| Compound | Space group | System | Functional | Remark | Result |
|---|---|---|---|---|---|
| GaFe2Ge7C3 | Pca21 | - | ML-DFT (r2SCAN) | without LO-TO splitting | maximum zone-center phonon frequency (no LO-TO splitting) 784 1/cm |
| tetragonal Tl₂BeSnF₆ (thallium beryllium tin fluoride) | P4/mnc | Fᵢ defect | ML-r²SCAN with HSE06 band edges | further charges may be stable | transition level ε(0/+) measured from the VBM 0.94 eV |
| TiSi2 on AlN(10-10) | - | - | ML-DFT (r2SCAN) | - | interface energy 2.16 J m-2 |
| Ba2CuTa3O10 | P4/mmm | - | ML-r²SCAN+rVV10 | - | valence-band hole effective mass 2.91 m0 |
| amorphous Hf₀.₅₁Sc₀.₄₉O₀.₇₀₂N₀.₇₀₂ | - | - | ML-r²SCAN+rVV10 | a learned potential made the glass | density 7.21 g cm⁻³ |
| tetragonal YGaNiO₄ (yttrium gallium nickel oxide) | I-4 | - | ML-r²SCAN+U+rVV10 | - | predicted E_gap 2.73 eV |
| monoclinic Sr₅GeP₂ | C2/c | - | ML-DFT (r2SCAN) | - | E_f -1.00 eV/atom |
| (010) orthorhombic intermetallic LaCu surface | Cmcm | - | ML-DFT-PBEsol | - | E_surf 0.75 J m-2 |
| monoclinic MgAl₂HfN₄ (magnesium aluminum hafnium nitride) | Pc | - | ML-DFT (r2SCAN) | - | static k value 9.8 |
| tetragonal Zn₃AsSe₄ | I-42m | - | ML-DFT (r2SCAN) | - | E_f -0.49 eV/atom |
| orthorhombic ZrSnO₄ (zirconium tin oxide) | Cmmm | V_Sn defect, in the growth that favours it most | ML-r²SCAN with HSE06 band edges | further charges may be stable | formation energy with the Fermi level at midgap 6.32 eV |
| orthorhombic NaMgCl₃ (sodium magnesium chloride) | Pnma | - | ML-DFT (r2SCAN) | - | ion-clamped dielectric constant (r²SCAN) 2.74 |
| hexagonal Ca₄Si₇N₁₆ | P-6 | - | ML-DFT (r2SCAN) | - | static k value 11.5 |
| interface of MgS with ZnSSe (Se fraction 0.5625) (substrate: GaSb(110)) | - | - | ML-HSE06+SOC | this method failed a lab check | valence band discontinuity ΔEv (positive if higher in MgS) -1.35 eV |
| (331) cubic In₂SiO₄ surface | Fd-3m | - | ML-DFT (r2SCAN) | - | r2SCAN-calculated adsorption energy E_ads for CO -0.50 eV |
| tetragonal CeNi₉Si₄ (cerium nickel silicide) | I4/mcm | - | ML-DFT (r2SCAN) | - | electrical resistivity at 300 K 53 μΩ·cm |